Estimates, from a fitted model

Table. ML-estimated elastic constant C11 [GPa].
MnAg (P4/nmm, No. 129): 120
Ag0.9Sn0.1: 120
NaBaF3: 100
In0.16Al0.64Co6.32W0.88: 270
Hf4MnGa6Ge6: 190
Ru3In (Pm-3n): 300
CrRuCu: 280
In1.95Sn0.05O3: 250
Sm0.92La0.08: 58
Nb0.75V0.25Si0.87: 370
Nb1.2Co1.8 (P6_3/mmc, No. 194): 320
ordered K0.5Cs0.5I: 25
Cs0.25K0.75Br: 34
Cr3Sn: 190
IOY: 110
Ca0.97La0.03F2.0575: 160
Zr2Ni2P3: 290
Gd2HfTl4V2S12: 62
KRbS0.3Se0.7O4: 44
LuCo: 160
Ti0.24V0.76: 180
SrTm3: 42
Ti0.11V0.89 (Im-3m): 220
AlAs2: 110